Machine-learning estimates, not calculations

ML-predicted DFT-HSE06 predicts that a F vacancy defect next to C on the Ca site (Vac_F–C_Ca) in fluorite CaF₂ (remark: shallow levels aren't counted) has an ε(2-/3-) − E_v of 7.65 eV.
ML-DFT-r2SCAN gives P migration by the vacancy mechanism in Al2O3 [C2/m] (θ-phase, on O's site, paired with a vacancy of O, charge -1) a migration barrier of 4.34 eV.
ML-predicted DFT-HSE06 predicts that Ni on the Ga site next to Ge on the Ga site (Ni_Ga–Ge_Ga) in wurtzite GaN has a binding energy E_b for Ge_Ga⁺ + Ni_Ga⁻ ⇌ (Ge_Ga–Ni_Ga)⁰ (positive if bound) of 0.42 eV.
estimated DFT-r2SCAN gives H migration by the vacancy mechanism in SiC [P63mc] (4H, on Si's site, paired with a vacancy of Si, charge +1) a migration barrier of 3.83 eV.
ML-predicted DFT-HSE06 gives a N interstitial defect next to Zn on the W site (Nᵢ–Zn_W) in 2H-S₂W [P6₃/mmc, hexagonal] (remark: shallow levels aren't counted) an ε(-/2-) − E_v of 0.92 eV.
ML-DFT-HSE06 predicts that a Cu interstitial defect next to W on the Hf site (Cuᵢ–W_Hf) in monoclinic HfO₂ [P2₁/c, monoclinic] has a binding energy E_b for W_Hf²⁺ + Cuᵢ⁺ ⇌ (W_Hf–Cuᵢ)³⁺ (positive if bound) of -0.03 eV.
surrogate DFT-HSE06 gives Al on Zr's site next to interstitial Li in HfZrO4 [Pc] (an ordered alloy) a binding energy E_b for Al_Zr⁰ + Liᵢ⁺ ⇌ (Al_Zr–Liᵢ)⁺ (positive if bound) of 0.56 eV.
estimated DFT-r2SCAN gives Ru migration by the interstitial mechanism in WSe2 [P63/mmc] (bulk 2H, charge +2) a migration barrier of 1.53 eV.
ML-estimated DFT-r2SCAN gives Mn migration by the interstitial mechanism in AlN [P63mc] (wurtzite, charge +1) a migration barrier of 2.61 eV.
ML-DFT-HSE06 gives Te on the O site next to Cl on the O site (Te_O–Cl_O) in rutile O₂Ti [P4₂/mnm, tetragonal] a binding energy E_b for Cl_O⁺ + Te_O⁰ ⇌ (Cl_O–Te_O)⁺ (positive if bound) of 0.11 eV.
surrogate DFT-HSE06 predicts that a N interstitial defect next to Mg on the In site (Nᵢ–Mg_In) in zinc-blende InP has a binding energy E_b for Mg_In⁻ + Nᵢ⁰ ⇌ (Mg_In–Nᵢ)⁻ (positive if bound) of 0.4 eV.
ML-predicted DFT-HSE06 gives a Na interstitial defect next to a S substitutional (Naᵢ–S_Si) in c-Si a binding energy E_b for S_Si⁰ + Naᵢ⁺ ⇌ (S_Si–Naᵢ)⁺ (positive if bound) of 0.68 eV.
ML-predicted DFT-HSE06 gives Cl on O's site next to interstitial H in hexagonal La2O3 [P-3m1] (remark: shallow levels aren't counted) an ε(2+/0) − E_v of 3.25 eV.
surrogate DFT-HSE06 gives a Ni interstitial defect next to a F interstitial defect (Niᵢ–Fᵢ) in 2H-MoS₂ (remark: shallow levels aren't counted) an E_c − ε(0/-) of 0.35 eV.
ML-DFT-HSE06 predicts that a H interstitial defect next to Al on the Ge site (Hᵢ–Al_Ge) in zinc-blende Si₀.₅Ge₀.₅ (compositionally ordered alloy) has a binding energy E_b for Al_Ge⁻ + Hᵢ⁺ ⇌ (Al_Ge–Hᵢ)⁰ (positive if bound) of 0.79 eV.
ML-DFT-r2SCAN predicts that vacancy-mediated Se diffusion on the Ta sublattice in Ta [Im3̄m, cubic] (bcc) has a migration barrier of 1.24 eV.
ML-DFT-HSE06 gives a Co interstitial defect next to B on the Ga site (Coᵢ–B_Ga) in zinc-blende GaP a binding energy E_b for neutral pair from neutral constituents (positive if bound) of 0.32 eV.
ML-DFT-HSE06 gives a Cr interstitial defect next to C on the As site (Crᵢ–C_As) in zinc-blende AsGa (remark: shallow levels aren't counted) an acceptor ionization energy (0/-) of 1.34 eV.
ML-DFT-HSE06 gives Ta on the Cu site next to Na on the Cu site (Ta_Cu–Na_Cu) in cuprite Cu₂O a binding energy E_b for Na_Cu⁰ + Ta_Cu⁺ ⇌ (Na_Cu–Ta_Cu)⁺ (positive if bound) of 0.23 eV.
ML-predicted DFT-HSE06 predicts that Ca hopping between interstitial positions in AsB [F4̄3m, cubic] (zinc-blende, doubly positive) has a migration barrier of 2.07 eV.
surrogate DFT-HSE06 gives Au on C's site next to interstitial H in C [Fd-3m] (remark: shallow levels aren't counted) an ε(-/2-) − E_v of 3.94 eV.
ML-predicted DFT-HSE06 gives Zn on the Al site next to C on the As site (Zn_Al–C_As) in zinc-blende AlAs [F4̄3m, cubic] a binding energy E_b for E_F at midgap (positive if bound) of -0.5 eV.
ML-estimated DFT-HSE06 predicts that Sb hopping between interstitial positions in N₄Si₃ [P6₃/m, hexagonal] (β-phase, triply positive) has a migration barrier of 0.37 eV.
surrogate DFT-HSE06 gives vacancy-mediated Ta diffusion on the In sublattice in In₂O₃ [Ia3̄, cubic] (bixbyite, singly negative) a migration barrier of 3.28 eV.